{"compound": "Ga solute in Pt at 500 K", "method": "ML-r²SCAN", "grain boundary segregation free energy [eV]": -0.11}